ML-r²SCAN+rVV10 gives BaSrNiV (R3m) a plasma frequency of 2.1 eV.